Within an ML model of a dielectric-dependent hybrid+SOC, BiGaO3/Ca0.5Pb0.5Sn0.5Ti0.5O3 on PbHf0.25Sn0.75O3(001) (remark: this method failed a lab check) is found to have a conduction band offset (second layer relative to the first layer) of 0.54 eV.
Within ML-r²SCAN, Lu3NbO4S3 [Pna21] is found to have a hole effective mass mp* of 1.56 m_0.
Within ML-r2SCAN+rVV10, MgCs2S3 [Pbcm, #57] (remark: without LO-TO splitting) is found to have a highest phonon wavenumber at q = 0 (without LO–TO splitting) of 507 cm⁻¹.
Within ML-r²SCAN, HfK2F6 [C2/c, #15] is found to have an electronic dielectric constant of 2.22.